Estimated by a model fitted to DFT

ML-hybrid DFT (HSE06) predicts that C on Ga's site next to Ge on Ga's site in zinc-blende GaSb [F-43m] has a binding energy of the complex (C_Ga^{1-} + Ge_Ga^{1+} ⇌ (C_Ga–Ge_Ga)^{0}, positive = bound) of 0.35 eV.
ML-hybrid DFT (HSE06) predicts that Re on Hf's site next to Sn on Hf's site in monoclinic HfO2 [P21/c] has a binding energy of the complex (Re_Hf^{1+} + Sn_Hf^{0} ⇌ (Re_Hf–Sn_Hf)^{1+}, positive = bound) of 0.07 eV.
ML-predicted hybrid DFT (HSE06) gives the Mg–N complex (Mg_Ge–N_O) in α-quartz GeO2 [P3121] a binding energy of the complex (Mg_Ge^{0} + N_O^{2+} ⇌ (Mg_Ge–N_O)^{2+}, positive = bound) of 3.64 eV.
estimated hybrid DFT (HSE06) gives the Zn–vacancy complex (Zn_Al–V_La) in rhombohedral AlLaO3 (remark: shallow levels aren't counted) a (0/1-) charge transition level above the VBM of 0.62 eV.
estimated hybrid DFT (HSE06) gives the C–Ga complex (C_B–Ga_B) in h-BN [P63/mmc] a binding energy of the complex (C_B^{0} + Ga_B^{1-} ⇌ (C_B–Ga_B)^{1-}, positive = bound) of 0.77 eV.
ML-estimated hybrid DFT (HSE06) predicts that the Hf–P complex (Hf_Ga–P_O) in monoclinic Ga2O3 (remark: shallow levels aren't counted) has a (4+/2+) charge transition level above the VBM of 1.42 eV.
ML-estimated DFT (r2SCAN) predicts that interstitial Cr (Cr_i) diffusion in diamond-cubic Si [Fd-3m] (doubly positive) has a migration barrier of 0.78 eV.
ML-predicted DFT (r2SCAN) predicts that interstitial Ni (Ni_i) diffusion in rutile TiO2 [P42/mnm] (singly positive) has a migration barrier of 0.44 eV.
ML-hybrid DFT (HSE06) predicts that the Be–Li complex (Be_C–Li_C) in diamond (C) has a binding energy of the complex (Be_C^{0} + Li_C^{1+} ⇌ (Be_C–Li_C)^{1+}, positive = bound) of 5.66 eV.
ML-DFT (r2SCAN) gives interstitial Hf (Hf_i) diffusion in 4H-SiC [P63mc] (singly positive) a migration barrier of 2.08 eV.
ML-estimated hybrid DFT (HSE06) gives Ga on As's site next to Ni on Ga's site in zinc-blende GaAs [F-43m] a binding energy of the complex (E_F = E_v + E_g/2, positive = bound) of 0.42 eV.
surrogate hybrid DFT (HSE06) gives the Al–Fe complex (Al_In–Fe_In) in ZnGaInO4 [P2/m] (ordered alloy structure) a binding energy of the complex (neutral defects, positive = bound) of 0 eV.